Estimates for ideal, clean interfaces

| crystal | method | remark | separation work [J m⁻²] |
|---|---|---|---|
| hexagonal Sc$_{5}$Ge$_{3}$(0001) on hexagonal Be(0001) | ML-estimated r2SCAN+rVV10 | - | 2.16 |
| orthorhombic Cu$_{2}$GeTe$_{3}$(121) on FeB-type ZrGe(010) | ML-estimated r2SCAN+rVV10 | - | 1.53 |
| trigonal TiSe$_{2}$(0001) on antiperovskite K$_{3}$OI(100) | ML-estimated r2SCAN+rVV10 | this method failed a lab check: work of separation | 0.65 |
| Pm-3m YbHg(100) on P4/mmm TiAlN2(001) [rock salt (100)] | ML-estimated r2SCAN+rVV10 | - | 1.72 |
| monoclinic TaSe$_{3}$(001) on rhombohedral RbHoS$_{2}$(0001) | ML-estimated r2SCAN+rVV10 | this method failed a lab check: work of separation | 0.3 |
| orthorhombic LaRh(001) on α-Ta(110) | ML-estimated r2SCAN+rVV10 | - | 3.13 |
| Fm-3m Al(111) on P4/mmm TiAl(001) | ML-estimated r2SCAN+rVV10 | - | 4.06 |
| hexagonal CrSb(0001) on hexagonal LiPd(0001) | ML-estimated r2SCAN+rVV10 | - | 2.79 |
| trigonal SrMg$_{2}$N$_{2}$(0001) on orthorhombic CaSO$_{4}$(001) | ML-estimated r2SCAN+rVV10 | - | 0.56 |
| β-MoTe$_{2}$(001) on orthorhombic PtO$_{2}$(010) | ML-estimated r2SCAN+rVV10 | this method failed a lab check: work of separation | 0.53 |
| tetragonal MoSi$_{2}$(001) on orthorhombic Nb$_{2}$B$_{3}$(111) | ML-estimated r2SCAN+rVV10 | - | 3.47 |
| P63/mmc MnAs(10-10) on P4/mmm TiAl(101) | ML-estimated r2SCAN+rVV10 | - | 2.29 |
| cubic TiN(100) on tetragonal Co$_{2}$B(110) | ML-estimated r2SCAN+rVV10 | - | 2.91 |
| α-MoGe$_{2}$(101) on trigonal MgBr$_{2}$(0001) | ML-estimated r2SCAN+rVV10 | this method failed a lab check: work of separation | 0.39 |
| cubic BaNbO$_{3}$(100) on tetragonal Zr$_{3}$Te(100) | ML-estimated r2SCAN+rVV10 | - | 2.55 |
| bcc Mo(110) on cubic LaMg$_{2}$(110) | ML-estimated r2SCAN+rVV10 | - | 2.85 |